Machine-learning estimates, not calculations

Q: What does ML-estimated r2SCAN+rVV10 give for Cmcm CaAg(111) on Pm-3m SrMg(100)?
A: The ideal work of separation is 1.27 J/m^2.

Q: What does ML-estimated r2SCAN+rVV10 give for L21 Co2FeAl (111) on top of cubic Mg2Sn (111) (remark: this method failed a lab check: work of separation)?
A: The ideal work of separation is 2.3 J/m^2.

Task: estimate the ML-estimated r2SCAN+rVV10 result for trigonal SiTe2 (01-11) on top of tetragonal MnAl (001).
Answer: ideal work of separation 2.5 J/m^2

Task: estimate the ML-estimated r2SCAN+rVV10 result for tetragonal BAsO4 (100) on top of tetragonal ZnGeAs2 (110).
Answer: ideal work of separation 0.28 J/m^2